| Formula | Functional | Remark | Mean number of nearest neighbours |
|---|---|---|---|
| a-La₀.₃₆Fe₀.₂₆Zr₀.₂Ta₀.₁₈ | ML-r²SCAN | a learned potential made the glass | 11.8 |
| glassy Al₀.₄₅B₀.₅₅ | ML-r²SCAN | a learned potential made the glass | 9.6 |
| a-Co₀.₅₁Fe₀.₂₄B₀.₂P₀.₀₅ | ML-r²SCAN | a learned potential made the glass | 12.1 |
| glassy Ge₀.₃Te₀.₁₈Se₀.₅₂ | ML-r2SCAN+rVV10 | a learned potential made the glass | 2.6 |
| glassy Fe₀.₅₂Ga₀.₁P₀.₁₄O₀.₂₄ | ML-r²SCAN | a learned potential made the glass | 9.4 |
| glassy Ag₀.₄₁Te₀.₃₉Se₀.₂ | ML-r2SCAN+rVV10 | a learned potential made the glass | 4.8 |
| a-Zr₀.₆₂Ti₀.₂₆Sc₀.₁₂ | ML-r²SCAN | a learned potential made the glass | 12.1 |
| a-Fe₀.₃₅Co₀.₂₇Ti₀.₁₂B₀.₂₆ | ML-r²SCAN | a learned potential made the glass | 12.0 |
| glassy Zn₀.₆₂N₀.₁₇O₀.₀₉F₀.₁₂ (2.526 g/cm3) | ML-r2SCAN+rVV10 | a learned potential made the glass; the potential biases the coordination | 4.7 |
| amorphous Co75Al20Ge5 | ML-r²SCAN | a learned potential made the glass | 12.5 |
| glassy Nb₀.₁₆Sb₀.₁₆Se₀.₆₈ | ML-r2SCAN+rVV10 | a learned potential made the glass | 3.1 |
| glassy W₀.₈₆N₀.₁₄ | ML-r²SCAN | a learned potential made the glass | 11.6 |
| glassy Ge₀.₄₂As₀.₁Sb₀.₂Se₀.₂₈ | ML-r2SCAN+rVV10 | a learned potential made the glass | 3.2 |
| glassy In₀.₀₅Sb₀.₃₄Se₀.₆₁ | ML-r2SCAN+rVV10 | a learned potential made the glass | 2.7 |
| amorphous Fe57Ta21B22 | ML-r²SCAN | a learned potential made the glass | 12.0 |
| glassy Si₀.₂₁B₀.₃₃O₀.₂₄H₀.₂₂ (2.686 g/cm3) | ML-r2SCAN+rVV10 | a learned potential made the glass; the potential biases the coordination | 4.2 |
| glassy In₀.₂₇Te₀.₂Se₀.₂₆S₀.₂₇ | ML-r2SCAN+rVV10 | a learned potential made the glass | 3.2 |
| a-Fe₀.₇₅Al₀.₁₄W₀.₁₁ | ML-r²SCAN | a learned potential made the glass | 12.7 |
| glassy Ni₀.₈₅Y₀.₀₇N₀.₀₈ | ML-r²SCAN | a learned potential made the glass | 11.6 |
| glassy Ge₀.₂₁As₀.₁₁Se₀.₃₉S₀.₂₉ | ML-r2SCAN+rVV10 | a learned potential made the glass | 2.5 |
| amorphous Ge5Ga5Se90 | ML-r2SCAN+rVV10 | a learned potential made the glass | 2.2 |
| amorphous Si9Ge91 | ML-r2SCAN+rVV10 | a learned potential made the glass | 4.5 |
| glassy boron-nitrogen-hydrogen (40 at.% B, 18 at.% N and 42 at.% H, 1.638 g/cm3) | ML-r2SCAN+rVV10 | a learned potential made the glass; the potential biases the coordination | 4.3 |
| a-Co₀.₈₆Cr₀.₀₅Si₀.₀₃B₀.₀₆ | ML-r²SCAN | a learned potential made the glass | 12.5 |
| glassy Ga₀.₀₅Se₀.₇₇S₀.₁₈ | ML-r2SCAN+rVV10 | a learned potential made the glass | 2.1 |
| glassy Zn₀.₅₁Te₀.₂₇Se₀.₂₂ | ML-r2SCAN+rVV10 | a learned potential made the glass | 4.0 |
| a-Co₀.₇₅B₀.₀₄P₀.₂₁ | ML-r²SCAN | a learned potential made the glass | 11.8 |
| glassy carbon-hydrogen (48 at.% C and 52 at.% H, 2.168 g/cm3) | ML-r2SCAN+rVV10 | a learned potential made the glass; the potential biases the coordination | 3.8 |
| glassy Sn₀.₁₁As₀.₅₅Te₀.₃₄ | ML-r2SCAN+rVV10 | a learned potential made the glass | 2.8 |
| glassy As₀.₀₄Te₀.₅₉Se₀.₃₇ | ML-r2SCAN+rVV10 | a learned potential made the glass | 2.2 |
| a-Ni₀.₄₇La₀.₁₉P₀.₃₄ | ML-r²SCAN | a learned potential made the glass | 9.8 |
| glassy Nb₀.₅₈Ca₀.₁₆Ti₀.₀₉H₀.₁₇ (2.417 g/cm3) | ML-r2SCAN+rVV10 | a learned potential made the glass; the potential biases the coordination | 8.6 |